Learned estimates of DFT results for known or invented materials (not simulated directly)

Q: What does ML-r2SCAN meta-GGA give for the point defect Va$_{Al}^{0}$ in aluminum ruthenium oxide Al$_2$Ru$_7$O$_{18}$ in P$\bar{1}$ (Al-rich limit)?
A: The defect formation enthalpy ΔH$_f$ is 8.67 eV.

Task: estimate the ML-r2SCAN meta-GGA result for the point defect Va$_{La}^{0}$ in lanthanum tantalum oxide La$_3$TaO$_7$ in Cmcm (La-rich limit).
Answer: defect formation enthalpy ΔH$_f$ 12.52 eV

Task: estimate the ML-r2SCAN meta-GGA result for the point defect Va$_{O}^{0}$ in chromium trioxide in P4/ncc (O-rich limit).
Answer: defect formation enthalpy ΔH$_f$ 1.50 eV

Q: What does ML-r2SCAN meta-GGA give for the point defect Va$_{K}^{0}$ in Cs$_2$K$_2$OBr$_2$ in I4/mmm (K-rich limit)?
A: The defect formation enthalpy ΔH$_f$ is 1.84 eV.

Task: estimate the ML-r2SCAN meta-GGA result for a neutral Ni vacancy in Tm15Ag20Ni13 in F-43m (Ni-rich).
Answer: defect formation enthalpy ΔH$_f$ 0.29 eV

Task: estimate the ML-r2SCAN meta-GGA result for the point defect Va$_{Ga}^{0}$ in gallium in I4$_1$/amd (Ga-rich limit).
Answer: defect formation enthalpy ΔH$_f$ 0.34 eV

Q: What does ML-r2SCAN meta-GGA give for the point defect Va$_{O}^{0}$ in aluminum niobate in Pnna (O-rich limit)?
A: The defect formation enthalpy ΔH$_f$ is 6.11 eV.

Q: What does ML-r2SCAN meta-GGA give for neutral V_C in YMn₄C₃ in Pm, #6 (at the C-rich extreme)?
A: The defect formation enthalpy ΔH$_f$ is 0.90 eV.

Task: estimate the ML-r2SCAN meta-GGA result for a neutral Se vacancy in Li4HfTiAl4Se6O6 in C2/c (Se-rich).
Answer: defect formation enthalpy ΔH$_f$ 3.03 eV

Q: What does ML-r2SCAN meta-GGA give for the point defect Va$_{O}^{0}$ in nickel zinc oxide NiZn$_3$O$_4$ in P3m1 (O-rich limit)?
A: The defect formation enthalpy ΔH$_f$ is 3.55 eV.

Q: What does ML-r2SCAN meta-GGA give for the point defect Va$_{Al}^{0}$ in orthorhombic yttrium orthoaluminate (Al-rich limit)?
A: The defect formation enthalpy ΔH$_f$ is 13.34 eV.

Task: estimate the ML-r2SCAN meta-GGA result for the point defect Va$_{Y}^{0}$ in barium yttrium germanide Ba$_3$Y$_4$Ge$_8$ in P6$_3$/mcm (Y-rich limit).
Answer: defect formation enthalpy ΔH$_f$ 2.96 eV

Task: estimate the ML-r2SCAN meta-GGA result for the point defect Va$_{Fe}^{0}$ in niobium iron boride Nb$_2$FeB$_2$ in P4/mnc (Fe-rich limit).
Answer: defect formation enthalpy ΔH$_f$ 2.22 eV

Q: What does ML-r2SCAN meta-GGA give for the point defect Va$_{Sc}^{0}$ in Hf$_2$Sc$_2$Nb$_2$Ga$_2$Co$_{11}$ in P1 (Sc-rich limit)?
A: The defect formation enthalpy ΔH$_f$ is 2.95 eV.

Q: What does ML-r2SCAN meta-GGA give for the point defect Va$_{Ba}^{0}$ in intermetallic Ba$_{11}$In$_2$GaSn$_2$ in C2/m (Ba-rich limit)?
A: The defect formation enthalpy ΔH$_f$ is 0.99 eV.

Task: estimate the ML-r2SCAN meta-GGA result for the point defect Va$_{Bi}^{0}$ in Sc$_6$CBi in P$\bar{3}$1c (Bi-rich limit).
Answer: defect formation enthalpy ΔH$_f$ 3.50 eV

Task: estimate the ML-r2SCAN+D4 result for the point defect Va$_{Te}^{0}$ in Na$_2$MgGeTe$_4$ in Pc (Te-rich limit).
Answer: defect formation enthalpy ΔH$_f$ 1.52 eV

Task: estimate the ML-r2SCAN meta-GGA result for the point defect Va$_{Ti}^{0}$ in calcium titanium nitride Ca$_5$Ti$_2$N$_6$ in P$\bar{1}$ (Ti-rich limit).
Answer: defect formation enthalpy ΔH$_f$ 8.27 eV

Task: estimate the ML-r2SCAN meta-GGA result for a neutral N vacancy in ScTiN2 in R-3m (N-rich).
Answer: defect formation enthalpy ΔH$_f$ 3.80 eV

Task: estimate the ML-r2SCAN meta-GGA result for the point defect Va$_{O}^{0}$ in Sb$_2$IrO$_6$ in Pc (O-rich limit).
Answer: defect formation enthalpy ΔH$_f$ 2.47 eV

Q: What does ML-r2SCAN meta-GGA give for the point defect Va$_{Sr}^{0}$ in strontium aluminum oxide Sr$_4$Al$_2$O$_7$ in P2$_1$/c (Sr-rich limit)?
A: The defect formation enthalpy ΔH$_f$ is 8.42 eV.

Q: What does ML-r2SCAN+rVV10 give for the point defect Va$_{S}^{0}$ in La$_2$OS$_2$ in P4/nmm (S-rich limit)?
A: The defect formation enthalpy ΔH$_f$ is 4.02 eV.

Task: estimate the ML-r2SCAN meta-GGA result for the point defect Va$_{S}^{0}$ in rubidium cerium sulfide RbCe$_2$S$_6$ in Immm (S-rich limit).
Answer: defect formation enthalpy ΔH$_f$ 0.16 eV

Q: What does ML-r2SCAN meta-GGA give for the point defect Va$_{Fe}^{0}$ in copper iron germanide CuFe$_2$Ge$_2$ in I4/mmm (Fe-rich limit)?
A: The defect formation enthalpy ΔH$_f$ is 0.45 eV.

Task: estimate the ML-r2SCAN+rVV10 result for the point defect Va$_{Se}^{0}$ in magnesium mercury selenide MgHg$_2$Se$_3$ in Imm2 (Se-rich limit).
Answer: defect formation enthalpy ΔH$_f$ 1.83 eV

Task: estimate the ML-r2SCAN meta-GGA result for the point defect Va$_{Mn}^{0}$ in Pm$_{10}$Mn$_3$Ge$_2$S$_5$ in Fmm2 (Mn-rich limit).
Answer: defect formation enthalpy ΔH$_f$ 0.48 eV

Q: What does ML-r2SCAN meta-GGA give for the point defect Va$_{Se}^{0}$ in Th3P4-type La$_3$Se$_4$ (Se-rich limit)?
A: The defect formation enthalpy ΔH$_f$ is 4.04 eV.

Task: estimate the ML-r2SCAN meta-GGA result for the point defect Va$_{Sb}^{0}$ in scandium nickel antimonide Sc$_3$Ni$_8$Sb in R3m (Sb-rich limit).
Answer: defect formation enthalpy ΔH$_f$ 1.67 eV

Task: estimate the ML-HSE06 hybrid DFT result for the point defect Va$_{O}^{0}$ in Nb$_2$Te$_2$O$_{11}$ in C2/c (O-rich limit).
Answer: defect formation enthalpy ΔH$_f$ 1.85 eV

Q: What does ML-r2SCAN meta-GGA give for the point defect Va$_{La}^{0}$ in intermetallic BaLaAg$_{10}$ in Pmmm (La-rich limit)?
A: The defect formation enthalpy ΔH$_f$ is 2.60 eV.

Task: estimate the ML-r2SCAN+rVV10 result for the point defect Va$_{Sc}^{0}$ in gallium scandium antimonide GaScSb$_2$ in R3m (Sc-rich limit).
Answer: defect formation enthalpy ΔH$_f$ 3.78 eV

Task: estimate the ML-r2SCAN meta-GGA result for the point defect Va$_{La}^{0}$ in intermetallic CaLa$_2$YCo in P4/mmm (La-rich limit).
Answer: defect formation enthalpy ΔH$_f$ 1.83 eV